Estimates, from a fitted model

# ML-estimated fundamental band gap [eV]; ML-estimated static dielectric constant; ML-estimated Debye temperature [K]
Cd3Na2Te4 1.97 13.4 150
InAlTe4Ag2 1.53 10.0 170
Sr6V3H2Cl3O13 3.56 8.5 330
Co0.81Cu0.19Fe2O4 1.74 16.8 510
Mg0.9Zn0.1Te 3.25 7.8 200
K3.92Na0.08ZnP2 1.63 8.4 220
CuN2Ti 0.97 32.4 500
Br2ClPtRb 2.05 6.3 120
Sr3Ho2(PSe4)4 2.07 11.8 200
CaO4Y2 5.65 19.0 490
Pb2ZnO2Cu2Se2 1.12 54 210
Cs2SnI3.65Cl2.35 1.90 7.5 110
CrI2O11Y2 2.74 12.4 320
AsCrS4 1.15 11.2 270
InHg4As3.3Br2.7 1.64 18.7 140
Ca4O9Ta2 4.81 15.0 460